Machine-learning estimates, not calculations

Formula; Method; Remark; Interfacial work of separation [J/m²]
TmIn3(111)/InGaO3(0001); surrogate r2SCAN+rVV10; this method failed a lab check: work of separation; 1.73
MoC(10-11)/Co2Si(100); surrogate r2SCAN+rVV10; -; 5.14
KLaO2(10-14)/NaScO2(0001); surrogate r2SCAN+rVV10; -; 0.68
TiSi2(001) (Cmcm)/Bi2O3(010); surrogate r2SCAN+rVV10; this method failed a lab check: work of separation; 0.89